Estimates, from a fitted model

Columns: ML-estimated thermal conductivity k [W/(m K)]; ML-estimated microhardness [GPa]; ML-estimated Young's modulus [GPa]; ML-estimated atomic volume [Å^3]; ML-estimated melting temperature [kelvin]
Au1 O1 Sr1 2.60 3.34 77 19.8 1600
Cs3 Ho3 Ni1 P2 S12 0.82 2.32 39 26 1300
Hg1 Mg2 Te3 0.98 0.91 34 33 1100
La2Cu0.75Zn0.25NiI6Pb0.1 0.420 1.57 28 35 940
Zr0.94Ti0.06Se2 4.65 1.66 56 25 1500
Sr1.728Ca1.152Mn0.03Al2Si3Pb0.09O12 3.79 11.8 210 11.2 1900
Cu1 Si2 30.1 8.6 140 15.5 1100
As4 S13 Tl12 0.424 0.393 16 26 600